Machine-learning estimates, not calculations

HfB₂(101̄1) covered by TaMoN(001) was studied in estimated r2SCAN+rVV10, where its interfacial work of separation equals 2.37 J/m^2.

Within estimated r2SCAN+rVV10, Os(0001) bonded to Ti-ended 312 MAX-type Ti₃SiC₂(0001) (remark: this method has passed no lab check, and failed one on pairs that react) is found to have an interfacial work of separation of 5.7 J/m^2.

Ba(110) bonded to orthorhombic perovskite-type LaGaO₃(010) was studied in estimated r2SCAN+rVV10 (remark: this method failed a lab check: a work of adhesion's change between two substrates), where its interfacial work of separation equals 2.93 J/m^2.

Pm-3n Nb3Au(110) on P-3m1 Ni2In3(01-11) was studied in estimated r2SCAN+rVV10, where its interfacial work of separation equals 3.18 J/m^2.

Zn₃Mo₂O₉(001) covered by Hf₃Ge₂(100) was studied in estimated r2SCAN+rVV10 (remark: this method failed a lab check: work of separation), where its interfacial work of separation equals 2.94 J/m^2.

Pb(001) on YSi(010) (CrB structure) was studied in estimated r2SCAN+rVV10 (remark: this method has passed no lab check, and failed one on pairs that react), where its interfacial work of separation equals 1.3 J/m^2.

SrHg(100) covered by PtCoO₂(0001) was studied in estimated r2SCAN+rVV10, where its interfacial work of separation equals 4.6 J/m^2.

CaF₂(111) covered by Sn(101) was studied in estimated r2SCAN+rVV10 (remark: this method failed a lab check: work of separation), where its interfacial work of separation equals 0.27 J/m^2.

Within estimated r2SCAN+rVV10, Fd-3m LaRh2(110) on F-43m BN(110) (remark: this method failed a lab check: work of separation) is found to have an interfacial work of separation of 1.84 J/m^2.

hexagonal BN(0001) covered by In₂Ge₂O₇(010) was studied in estimated r2SCAN+rVV10, where its interfacial work of separation equals 0.43 J/m^2.

Ta₅Si₃(110) covered by AuZn(110) was studied in estimated r2SCAN+rVV10, where its interfacial work of separation equals 3.37 J/m^2.

Within estimated r2SCAN+rVV10, SrAu₂O₄(110) covered by TlAgTe(001) is found to have an interfacial work of separation of 1.48 J/m^2.

BaHI(001) covered by In(101) was studied in estimated r2SCAN+rVV10 (remark: this method failed a lab check: work of separation), where its interfacial work of separation equals 0.25 J/m^2.

CuZn(110) on ZrN(110) (rock salt structure) was studied in estimated r2SCAN+rVV10 (remark: this method has passed no lab check, and failed one on pairs that react), where its interfacial work of separation equals 2.59 J/m^2.

Within estimated r2SCAN+rVV10, CuZn(110) on Bi2O3(010) (bismite structure) (remark: this method failed a lab check: a work of adhesion's change between two substrates) is found to have an interfacial work of separation of 0.63 J/m^2.

Fm-3m ZrN(100) on Fm-3m Ir2P(111) was studied in estimated r2SCAN+rVV10, where its interfacial work of separation equals 3.19 J/m^2.

Within estimated r2SCAN+rVV10, P63/mmc Sr(0001) on P6/mmm ScB2(11-20) is found to have an interfacial work of separation of 1.96 J/m^2.

BaWO₄(001) covered by VN(100) was studied in estimated r2SCAN+rVV10 (remark: this method failed a lab check: work of separation), where its interfacial work of separation equals 0.66 J/m^2.

Within estimated r2SCAN+rVV10, GdScO₃(100) covered by C-type Pr₂O₃(110) is found to have an interfacial work of separation of 1.69 J/m^2.

P4/mmm FeNi(101) on R-3m Bi(0001) was studied in estimated r2SCAN+rVV10, where its interfacial work of separation equals 1.29 J/m^2.

Na₃P(101̄0) covered by MgMoN₂(0001) was studied in estimated r2SCAN+rVV10, where its interfacial work of separation equals 1.42 J/m^2.

PdTe(101̄0) covered by RuAl(110) was studied in estimated r2SCAN+rVV10, where its interfacial work of separation equals 2.38 J/m^2.

Fm-3m Pd(100) on I4/mcm Ni2B(101) was studied in estimated r2SCAN+rVV10, where its interfacial work of separation equals 4.01 J/m^2.

TiAl(101) bonded to Zr-ended 211 MAX-type Zr₂SnC(0001) was studied in estimated r2SCAN+rVV10 (remark: this method has passed no lab check, and failed one on pairs that react), where its interfacial work of separation equals 3.63 J/m^2.

InGaP₂(112) [zincblende (110)] covered by NaInS₂(101̄4) was studied in estimated r2SCAN+rVV10, where its interfacial work of separation equals 0.61 J/m^2.

Im-3m Mo(100) on P63/mmc GaSe(0001) was studied in estimated r2SCAN+rVV10 (remark: this method failed a lab check: work of separation), where its interfacial work of separation equals 1.66 J/m^2.

Within estimated r2SCAN+rVV10, Im-3m Na(110) on Fm-3m Cu(100) is found to have an interfacial work of separation of 1.27 J/m^2.

LaYO₃(110) covered by Na(111) was studied in estimated r2SCAN+rVV10 (remark: this method failed a lab check: work of separation), where its interfacial work of separation equals 0.77 J/m^2.

Within estimated r2SCAN+rVV10, AlAs(111)A covered by PdTe₂(0001) (remark: this method failed a lab check: work of separation) is found to have an interfacial work of separation of 0.72 J/m^2.

Within estimated r2SCAN+rVV10, R-3m Bi2Se3(0001) on R-3m Sb2Te3(0001) is found to have an interfacial work of separation of 0.32 J/m^2.

tetragonal BaTiO₃(100) covered by NbPd₃(001) was studied in estimated r2SCAN+rVV10 (remark: this method failed a lab check: work of separation), where its interfacial work of separation equals 2.87 J/m^2.

Cu₂CdSiTe₄(001) covered by AlP(100) was studied in estimated r2SCAN+rVV10, where its interfacial work of separation equals 0.8 J/m^2.